Calculated results with some random noise added

Within approximate HSE06, Be on Ga moving with a neighbouring V_Ga, q = -4 in zinc-blende GaSb (remark: The guest and the vacancy have formal charges of one sign, so they may repel, and be kept together only by the definition) is found to have a migration barrier (in all three dimensions) of 2.28 eV.
The S-on-O substitution paired with Ga at an interstitial site at nearest-neighbour distance in monoclinic Ga2O3 was studied in approximate HSE06 (remark: S_O–Ga_i(+7) may not be converged; S_O–Ga_i(+5) may not be converged), where its thermodynamic +7/+5 level above the valence band equals 0.57 eV.
Within approximate HSE06, the N_Ge-Sn_Ge complex in germanium is found to have a 0/-1 thermodynamic level (from VBM) of 0.43 eV.
Within approximate HSE06, La on the Hf sublattice next to Si occupying one Hf site in hafnon, HfSiO4 is found to have a -2/-3 thermodynamic level (from VBM) of 5.95 eV.
N on O's site next to Zr on Si's site in alpha-quartz SiO2 was studied in approximate HSE06, where its fixed-charge binding energy (q = +1) equals 0.08 eV.
Sb substituting for Si with one Te atom in place of a host Si atom as its nearest neighbour in diamond cubic Si was studied in approximate HSE06, where its Fermi-level-dependent binding energy at the conduction band's bottom equals 0.46 eV.
The Ag_Zn-N_O pair in wurtzite ZnO was studied in approximate HSE06, where its association energy for Ag_Zn(0) + N_O(0) → Ag_Zn–N_O(0) equals 0.77 eV.
Na migration by the interstitial mechanism in Al2O3 in C2/m (θ-phase, charge +1) was studied in approximate r2SCAN, where its kinetic barrier to long-range diffusion (along [0 1 0]) equals 0.29 eV.
Within approximate HSE06, As on Ge's site next to Ga on Ge's site in rutile GeO2 (remark: at or just beyond a band edge in HSE06) is found to have a transition level for 0/-2 relative to the VBM of 4.05 eV.
Within approximate HSE06, O on F's site in fluorite CaF2 (remark: the host may rearrange around O_F(+1)) is found to have a transition level above valence band (+1/0) of 2.48 eV.
Sc on Zn moving with a neighbouring V_Zn in the -1 charge state in ZnTe (zinc-blende) was studied in approximate r2SCAN, where its long-range migration barrier (in all three dimensions) equals 1.31 eV.
Sr occupying one Zr site with one N atom in place of a host O atom as its nearest neighbour in monoclinic ZrO2 in P21/c was studied in approximate HSE06, where its charge transition level (-1/-3) below the conduction band minimum equals 2.67 eV.